hexagonal Sc2SbTe(10-11) surface (P-6m2)
functional: ML-RPBE
DFT (RPBE) adsorption energy for H*: -0.52 eV

rhombohedral Ca2TiVS6(11-20) surface (R3m)
functional: an ML model of the study of adsorption in HSE06 (starting from r2SCAN+rVV10's structures)
energy of adsorption of CO from the Heyd–Scuseria–Ernzerhof (HSE06) functional: -0.55 eV